ML-r2SCAN predicts that the (110) surface of Na5MnS4 (Pmmn, #59) has a valence band maximum below the vacuum level of 3.42 eV.
ML-r2SCAN predicts that InC deposited on a-Al2O3 (remark: a learned potential made the glass; this method failed a lab check) has a gate electrode EWF of 4.02 eV.
ML-PBEsol predicts that HfZr2Ni (Cmcm, #63) has a compression modulus of 115 GPa.
ML-HSE06 with spin–orbit coupling gives an Al0.0625Ga0.9375As0.1875Sb0.8125/In0.625Ga0.375As0.4375Sb0.5625 heterostructure, coherently strained to (001)-oriented GaSb (remark: this method failed a lab check) a CBO (In0.625Ga0.375As0.4375Sb0.5625 − Al0.0625Ga0.9375As0.1875Sb0.8125) of -0.35 eV.
ML-r²SCAN and HSE06 predicts that Sc3AlCu2O8 (I4/mmm, #139) has a high-frequency dielectric constant of 4.42.
ML-r²SCAN with HSE06 band edges predicts that a silicon antisite on the sodium site in NaLiCdSiSe4 (Pc, #7) (remark: further charges may be stable) has a (0/−1) defect level above the top of the valence band of 2.39 eV.
ML-r²SCAN+rVV10 gives a-Nb0.58Si0.42O1.446N0.562 (remark: a learned potential made the glass) an elastic modulus of 102 GPa.
ML-r²SCAN+U predicts that InBO4 (I4_1/amd, #141) has a compression modulus of 188 GPa.
ML-r²SCAN+rVV10 gives BaV2Sn7Pb2O23 (I4, #79) an effective mass of holes of 10.6 m_e.
ML-r²SCAN+rVV10 predicts that the HfTiSe4 bilayer (remark: this method failed a lab check) has a work of separation W_sep of 0.306 J/m².
ML-r²SCAN with HSE06 band edges predicts that ErPt3/ZnS(110) (remark: this method failed a lab check; 4f levels left out) has a φ_Bn of 1.45 eV.
ML-r²SCAN+rVV10 predicts that a-Ge47B33S20 (remark: a learned potential made the glass) has a density ρ of 4.25 g/cm3.
ML-r²SCAN+rVV10 with HSE06 band edges predicts that CuAlTe2(110) with a perovskite CaSnO3(010) overlayer has a VBO (CaSnO3 − CuAlTe2) of -3.03 eV.
ML-HSE06 predicts that a-Si0.46Sr0.29Sc0.25O0.809N0.517 (remark: a learned potential made the glass) has an estimated band gap E_g including band-tail states of 3.93 eV.
ML-r²SCAN+rVV10 predicts that Ho2HgO4 (C2/m, #12) has an enthalpy of formation of -2.99 eV atom⁻¹.
ML-r2SCAN gives amorphous Sc65Ta20Se9Ti6 oxide (remark: a learned potential made the glass) an E_form of -3.14 eV atom⁻¹.
ML-r²SCAN+rVV10 gives Dy4Te3SeS2 (P-1, #2) an enthalpy of formation of -1.99 eV atom⁻¹.
ML-r2SCAN gives La3InO6 (R-3, #148) a static k value of 15.3.
ML-r2SCAN predicts that Sr3Pd2Cu3 (Cmcm, #63) has a shear elastic modulus of 21.6 GPa.
ML-r²SCAN+U predicts that Ca2MoO4 (Immm, #71) has a shear elastic modulus of 68 GPa.
ML-r²SCAN+rVV10 gives R-3c LaAlO3(10-14) on Pnma CaThO3(100) (remark: this method failed a lab check) a W_sep of 2.97 J/m².
ML-HSE06 predicts that NaCrO3 (P-1, #2) has an estimated band gap E_g of 2.85 eV.
ML-r²SCAN+rVV10 with HSE06 band edges gives CdTe(111)A with a TlBr(110) overlayer, fit 2 a VBO (TlBr − CdTe) of -1.01 eV.
ML-r2SCAN predicts that the (110) surface of Ti2Sn (Fd-3m, #227) has a H adsorption energy (r2SCAN) of -1.27 eV.
ML-r2SCAN predicts that Nb4N5/4H-SiC(000-1) has a specific interfacial energy of 0.79 J/m².
ML-r2SCAN gives the (1-20) surface of K2BaLa4W4O20 (P-1, #2) a γ_surf of 0.54 J/m².
ML-r²SCANh predicts that NiCoSnO5 (Cc, #9) has a high-frequency dielectric constant of 7.46.
ML-RPBE gives the (0001) surface of Pd6Bi (P-31c, #163) a *CO adsorption energy ΔE from RPBE of -1.62 eV.
an ML model of a dielectric-dependent hybrid with spin–orbit coupling predicts that a β-(InxGa1−x)2O3 (x = 0.25)/β-(AlxGa1−x)2O3 (x = 0.375) heterostructure, coherently strained to (010)-oriented β-AlGaO3 (remark: this method failed a lab check) has a CBO (β-Al0.75Ga1.25O3 − β-In0.5Ga1.5O3) of 1.42 eV.
ML-r2SCAN gives Nb3Rh2Pt3 (Immm, #71) a compression modulus of 253 GPa.
ML-r2SCAN predicts that the (20-21) surface of ScGaO2 (P-3, #147) has a WF of 3.77 eV.
ML-r²SCAN+rVV10 gives the HfTiS4 bilayer (remark: this method failed a lab check) a work of separation W_sep of 0.291 J/m².